Learned estimates of DFT results for known or invented materials (not calculations)

Crystal; Symmetry; Case; Functional; Result
Cd1 Li2 Se2 Sn1 Te2; Fmm2, no. 42; evaluated at temperature T = 300 K; ML-r2SCAN+rVV10; isotopically pure lattice thermal conductivity 3 W/(m K)
B9 Ba3 In1 O18; P63/m, no. 176; -; ML-DFT-r2SCAN; mean lattice thermal conductivity with one isotope of each element at 300 K by the Boltzmann equation in r2SCAN 2.1 W/(m K)
GeTeO5; P21; at 300 K; ML-DFT-r2SCAN; isotopically pure lattice thermal conductivity 7 W/(m K)
ordered CaTe0.5S0.5; R3m, no. 160; -; ML-r2SCAN+rVV10; mean lattice thermal conductivity with one isotope of each element at 300 K by the Boltzmann equation in r2SCAN 2.7 W/(m K)
C6H6OS4; Cc, no. 9; evaluated at temperature T = 300 K; ML-r2SCAN+rVV10; isotopically pure lattice thermal conductivity 1.2 W/(m K)
Li1 Mn2 O3; P-1, no. 2; evaluated at temperature T = 300 K; ML-r2SCAN+U+rVV10; isotopically pure lattice thermal conductivity 7 W/(m K)
Ag1 Cl4 Li3; Pmn21, no. 31; evaluated at temperature T = 300 K; ML-r2SCAN+rVV10; isotopically pure lattice thermal conductivity 1.3 W/(m K)
Gd1 Sb3 Sr3; Cc, no. 9; evaluated at temperature T = 300 K; ML-DFT-r2SCAN; isotopically pure lattice thermal conductivity 1.2 W/(m K)
Ag2AuTaS4; Pmn21; at 300 K; ML-DFT-r2SCAN; isotopically pure lattice thermal conductivity 0.4 W/(m K)
Au32 S16 Te1; P-43m, no. 215; evaluated at temperature T = 300 K; ML-r2SCAN+rVV10; isotopically pure lattice thermal conductivity 0.7 W/(m K)
Nd1 O6 Ra2 Ta1; Fm-3m, no. 225; evaluated at temperature T = 300 K; ML-DFT-r2SCAN; isotopically pure lattice thermal conductivity 2.8 W/(m K)
Ra2AsTmO6; Fm-3m; temperature: 300; ML-DFT-r2SCAN; mean lattice thermal conductivity with one isotope of each element at 300 K by the Boltzmann equation in r2SCAN 8 W/(m K)
CsTmCoSe3; Cmcm; at 300 K; ML-r2SCAN+rVV10; isotopically pure lattice thermal conductivity 1.9 W/(m K)
Ca2 Cl1 F2 I1; P4mm, no. 99; evaluated at temperature T = 300 K; ML-r2SCAN+rVV10; isotopically pure lattice thermal conductivity 2.8 W/(m K)
Sb4 Th3; I-43d, no. 220; evaluated at temperature T = 300 K; ML-DFT-r2SCAN; isotopically pure lattice thermal conductivity 2.9 W/(m K)
Cs2 Cu3 K3 Li1 O12 P3; C2/m, no. 12; temperature: 300; ML-DFT-r2SCAN; mean lattice thermal conductivity with one isotope of each element at 300 K by the Boltzmann equation in r2SCAN 0.7 W/(m K)
Al1 Fr1 Te2; C2/c, no. 15; evaluated at temperature T = 300 K; ML-r2SCAN+rVV10; isotopically pure lattice thermal conductivity 0.6 W/(m K)
As1 Sb1 Sr5 Te2; Immm, no. 71; evaluated at temperature T = 300 K; ML-r2SCAN+rVV10; isotopically pure lattice thermal conductivity 1.1 W/(m K)
Bi2ScCrO6; P21/c; at 300 K; ML-r2SCAN+U; isotopically pure lattice thermal conductivity 2.3 W/(m K)
lithium indium selenide; Pm, no. 6; evaluated at temperature T = 300 K; ML-r2SCAN+rVV10; isotopically pure lattice thermal conductivity 6 W/(m K)
As8 Cu3 Nb1 Se6; P1, no. 1; -; ML-r2SCAN+rVV10; mean lattice thermal conductivity with one isotope of each element at 300 K by the Boltzmann equation in r2SCAN 2.5 W/(m K)
SrZn15S16; Pmn21; -; ML-r2SCAN+rVV10; mean lattice thermal conductivity with one isotope of each element at 300 K by the Boltzmann equation in r2SCAN 8 W/(m K)
Ca2 Li4 S3 Si2; R-3m, no. 166; evaluated at temperature T = 300 K; ML-DFT-r2SCAN; isotopically pure lattice thermal conductivity 6 W/(m K)
Mg3Cd2SnBr12; P-1; temperature: 300; ML-r2SCAN+rVV10; mean lattice thermal conductivity with one isotope of each element at 300 K by the Boltzmann equation in r2SCAN 0.5 W/(m K)
Ga2 Li2 S1 Se3; C2, no. 5; temperature: 300; ML-r2SCAN+rVV10; mean lattice thermal conductivity with one isotope of each element at 300 K by the Boltzmann equation in r2SCAN 9 W/(m K)
As4 Cd5 Sr1; I41/a, no. 88; temperature: 300; ML-r2SCAN+rVV10; mean lattice thermal conductivity with one isotope of each element at 300 K by the Boltzmann equation in r2SCAN 0.6 W/(m K)
Cu2 Hg2 S17 Zn14; F-43m, no. 216; evaluated at temperature T = 300 K; ML-DFT-r2SCAN; isotopically pure lattice thermal conductivity 4 W/(m K)
Ag3 Cs1 Er2 Te5; Cmcm, no. 63; evaluated at temperature T = 300 K; ML-r2SCAN+rVV10; isotopically pure lattice thermal conductivity 0.7 W/(m K)
O4 Te1 Ti1; Pnma, no. 62; -; ML-DFT-r2SCAN; mean lattice thermal conductivity with one isotope of each element at 300 K by the Boltzmann equation in r2SCAN 3.1 W/(m K)
Cd14GeSe16; Cm; -; ML-r2SCAN+rVV10; mean lattice thermal conductivity with one isotope of each element at 300 K by the Boltzmann equation in r2SCAN 1.7 W/(m K)
Cu18 In1 O36 Sc17; P-3m1, no. 164; evaluated at temperature T = 300 K; ML-DFT-r2SCAN; isotopically pure lattice thermal conductivity 11 W/(m K)
Zn3P2S8; I-4m2; -; ML-r2SCAN+rVV10; mean lattice thermal conductivity with one isotope of each element at 300 K by the Boltzmann equation in r2SCAN 4 W/(m K)